None of the values below was calculated or measured; each is a machine-learned estimate of what the named method would yield. Some random noise has been added.

For reference, the ML-predicted HSE06 binding energy (separated minus paired, all defects neutral) for Si substituting for O and one Mo atom in an interstitial position side by side in rutile TiO2 is 1.2 eV.
For a complex of the F-on-P substitution and Zn on the Ga sublattice at nearest-neighbour separation in GaP (F-43m) (remark: all defects neutral), the binding energy at the ML-predicted HSE06 level of theory is 2.44 eV.
Q: What is the ML-predicted r2SCAN bulk-to-interface segregation energy for the Sc3Si5 (AlB2 type with ordered vacancies)/SiGe(001) heterointerface hosting the Sb-on-Si substitution (remark: an idealized interface)? A: about -1.8 eV.
For 4H-SiC containing Cl at a site normally held by C and substitutional O on the C site as nearest neighbours (remark: all defects neutral), we find the ML-predicted HSE06 binding energy to be about 1.8 eV.
Modelling the nearest-neighbour configuration of substitutional Pt on the Ge site and Na at an interstitial site in SiGe, ordered as zinc blende (the real alloy is random) with ML-predicted HSE06, one finds that the neutral-pair binding energy (positive when the pair is more stable than its separate neutral parts) is 1.13 eV.
With ML-predicted HSE06, the defect-pair binding energy (all species neutral, positive for attraction) for monolayer MoSe2 containing an extra Cu atom on the monolayer and a single Li adatom as nearest neighbours is about 1.30 eV.
